According to ML-r2SCAN+rVV10, Co(0001)/ML GaTe has a unrelaxed work of separation of 0.98 J/m².

At the ML-r2SCAN+rVV10 level, Cu(110)/ML GaS shows a unrelaxed work of separation of 0.75 J/m².

According to ML-r2SCAN+rVV10, Ir(110)/ML MoSi2N4 has a unrelaxed work of separation of 0.77 J/m².

At the ML-r2SCAN+rVV10 level, As(0001)/ML MoSi2N4 shows a unrelaxed work of separation of 0.26 J/m².

At the ML-r2SCAN+rVV10 level, Cd(10-10)/ML ZrS2 shows a unrelaxed work of separation of 0.52 J/m².

At the ML-r2SCAN+rVV10 level, monolayer BiOCl on Ru(0001) shows a unrelaxed work of separation of 0.58 J/m².

According to ML-r2SCAN+rVV10, ZrSiTe/ML PtTe2 has a unrelaxed work of separation of 0.29 J/m².

At the ML-r2SCAN+rVV10 level, monolayer GaSe on Sb(0001) shows a unrelaxed work of separation of 0.22 J/m².

At the ML-r2SCAN+rVV10 level, Ti2CCl2/ML SnS2 shows a unrelaxed work of separation of 0.23 J/m².

At the ML-r2SCAN+rVV10 level, AuIn2(111)/ML SnSe shows a unrelaxed work of separation of 0.64 J/m².

According to ML-r2SCAN+rVV10, V(110)/ML PtS2 has a unrelaxed work of separation of 5.02 J/m².

According to ML-r2SCAN+rVV10, Ir(100)/ML SnS has a unrelaxed work of separation of 2.86 J/m².

According to ML-r2SCAN+rVV10, Cu(111)/ML BiOBr has a unrelaxed work of separation of 0.43 J/m².

At the ML-r2SCAN+rVV10 level, monolayer HfSe2 on CoSi2(111) shows a unrelaxed work of separation of 0.53 J/m².

According to ML-r2SCAN+rVV10, PtTe2/ML MoTe2 has a unrelaxed work of separation of 0.28 J/m².

According to ML-r2SCAN+rVV10, TaS2/ML phosphorene has a unrelaxed work of separation of 0.33 J/m².

At the ML-r2SCAN+rVV10 level, PdTe2/ML SnSe2 shows a unrelaxed work of separation of 0.29 J/m².

According to ML-r2SCAN+rVV10, ZrTe2/ML GaS has a unrelaxed work of separation of 0.23 J/m².

At the ML-r2SCAN+rVV10 level, Pt3Sn(111)/ML GeS shows a unrelaxed work of separation of 1.75 J/m².

According to ML-r2SCAN+rVV10, WSi2(110)/ML MoTe2 has a unrelaxed work of separation of 0.99 J/m².

At the ML-r2SCAN+rVV10 level, monolayer SnSe on TaS2 shows a unrelaxed work of separation of 0.45 J/m².

At the ML-r2SCAN+rVV10 level, Rh(110)/ML MoSSe (Se side down) shows a unrelaxed work of separation of 1.57 J/m².

At the ML-r2SCAN+rVV10 level, Ti3C2Cl2/ML WSSe (S side down) shows a unrelaxed work of separation of 0.29 J/m².

At the ML-r2SCAN+rVV10 level, TiN(100)/ML MoSSe (S side down) shows a unrelaxed work of separation of 0.82 J/m².